According to ML-r²SCAN, Ga2Ag2Y (#194) has a plasma frequency along the direction where it is lowest of 5.0 eV.
According to ML-r²SCAN, Ba2PtAu10 (I4/mmm) has a plasma frequency along the direction where it is lowest of 3.2 eV.
According to ML-r2SCAN+rVV10, manganese disulfide (#164) has a plasma frequency along the direction where it is lowest of 0.8 eV.
At the ML-r²SCAN level, HgPd8K3 (#160) shows a plasma frequency along the direction where it is lowest of 2.9 eV.
According to ML-r²SCAN, FeMg14Sb (#187) has a plasma frequency along the direction where it is lowest of 3.5 eV.
According to ML-r²SCAN, ZrSc3Co4Si12 (Imm2) has a plasma frequency along the direction where it is lowest of 1.9 eV.
According to ML-r²SCAN, Ga5Au6 (#12) has a plasma frequency along the direction where it is lowest of 4.7 eV.
At the ML-r²SCAN level, Cu3Al2Y5Sr (#11) shows a plasma frequency along the direction where it is lowest of 1.5 eV.
At the ML-r²SCAN level, BaRhSe3 (I4mm) shows a plasma frequency along the direction where it is lowest of 1.2 eV.
According to ML-r²SCAN, FeCr3Zr2 (#63) has a plasma frequency along the direction where it is lowest of 2.1 eV.
At the ML-r²SCAN level, Nb2ScGe2 (#127) shows a plasma frequency along the direction where it is lowest of 2.3 eV.
According to ML-r²SCAN, Zn12La (#139) has a plasma frequency along the direction where it is lowest of 4.7 eV.
According to ML-r²SCAN, In4NiAs4Ru3 (#164) has a plasma frequency along the direction where it is lowest of 2.7 eV.
At the ML-r²SCAN level, Rh3Ag6GaY2 (#11) shows a plasma frequency along the direction where it is lowest of 2.9 eV.
At the ML-r²SCAN level, Ba4Li2Ge4Pt3Rh10 (#156) shows a plasma frequency along the direction where it is lowest of 1.3 eV.
According to ML-r²SCAN, InMgSr (#129) has a plasma frequency along the direction where it is lowest of 1.8 eV.
According to ML-r2SCAN+U+rVV10, V3LiF8 (#166) has a plasma frequency along the direction where it is lowest of 0.1 eV.
According to ML-r²SCAN, GaIr4Ni2Ge4 (#63) has a plasma frequency along the direction where it is lowest of 2.3 eV.
At the ML-r²SCAN level, WNb6Ta2 (#139) shows a plasma frequency along the direction where it is lowest of 6.8 eV.
At the ML-r²SCAN level, Y8InGe2Bi5 (#140) shows a plasma frequency along the direction where it is lowest of 1.5 eV.
At the ML-r²SCAN level, Y3VAg4 (Pmmm) shows a plasma frequency along the direction where it is lowest of 2.5 eV.
According to ML-r²SCAN, NiCoCu2 (Pmn21) has a plasma frequency along the direction where it is lowest of 5.3 eV.
According to ML-r²SCAN, PtScSr2Ba (#123) has a plasma frequency along the direction where it is lowest of 1.9 eV.
According to ML-r²SCAN, Zn3NiTi4 (#123) has a plasma frequency along the direction where it is lowest of 1.8 eV.
At the ML-r²SCAN level, Pt10Co4V4NbZr (#123) shows a plasma frequency along the direction where it is lowest of 2.2 eV.
According to ML-r²SCAN, Ir2Ga5In5Hf2 (#123) has a plasma frequency along the direction where it is lowest of 2.9 eV.
At the ML-r²SCAN level, Au12Cu2Mg6CaI3 (#166) shows a plasma frequency along the direction where it is lowest of 2.8 eV.
According to ML-r²SCAN, Pt9PdFe2 (#123) has a plasma frequency along the direction where it is lowest of 4.3 eV.
At the ML-r²SCAN level, Ga2Au5La (#71) shows a plasma frequency along the direction where it is lowest of 4.3 eV.
At the ML-r²SCAN level, CrMn (Pnma) shows a plasma frequency along the direction where it is lowest of 2.3 eV.
At the ML-r²SCAN level, Mn6BSb2 (#12) shows a plasma frequency along the direction where it is lowest of 1.9 eV.
At the ML-r²SCAN level, Ir2Ti2Dy (#139) shows a plasma frequency along the direction where it is lowest of 3.1 eV.